MgAl2C2(0001) [P-3m1]/InAs(110) [F-43m] was studied in ML-r²SCAN+rVV10 with HSE06 band edges, where its valence offset (film less substrate) equals 0.1 eV.